Crystal	Symmetry	Case	Functional	Remark	Result
melt-quenched amorphous Ga-Ta-O-N (cation ratio Ga:Ta = 91:9, N/(N+O) = 0.37)	-	-	ML-r²SCAN	a learned potential made the glass	ΔE$_f$ -1.70 eV atom⁻¹
triclinic As2 Na1 Pb2 Rb1	P1	-	ML-HSE	-	estimated band gap 0.64 eV
monoclinic Ge2 S7 W1	C2/m	-	ML-r²SCAN+rVV10	-	E$_f$ -0.35 eV atom⁻¹
monolayer antimonene supported on Ta(100)	-	-	ML-r²SCAN+rVV10	-	work of separation without relaxation 4.82 J m-2
trigonal Al1 P2 S1 W1	P$\bar{3}$m1	V$_{S}$, in the growth that favours it most	ML-r²SCAN with HSE06 band edges	further charges may be stable	defect formation energy with E$_F$ halfway between the VBM and CBM 2.42 eV
($\bar{1}$11) triclinic Li3 Nb1 O4 surface	P$\bar{1}$	-	ML-r²SCAN+rVV10	-	ionisation energy 6.38 eV
tetragonal Pt$_2$Si(101)/cubic TiN(100) stack	-	-	ML-r²SCAN+rVV10	this method failed a lab check	work of separation per unit area 1.69 J m-2
monoclinic Ag2 Pd4 Pt1 Se8	P2$_1$/m	-	ML-r²SCAN	-	ρ(300 K) 87 micro-ohm cm
(301) orthorhombic Cu3 Pd4 Pt1 surface	Pmma	-	ML-r²SCAN	-	surface energy σ 1.62 J m-2
amorphous Al50Si31Ba19 oxide	-	-	ML-r²SCAN+rVV10	a learned potential made the glass	energy of formation -3.20 eV atom⁻¹
triclinic Nb1 O6 Sn1 Ta1	P$\bar{1}$	-	ML-r²SCAN+rVV10	-	m$_h$ 1.48 m_e
Fm-3m K2Se(110) on F-43m GaP(100), fit 2	-	-	ML-r²SCAN+rVV10 with HSE06 band edges	-	valence-band offset (K$_2$Se minus GaP) -0.98 eV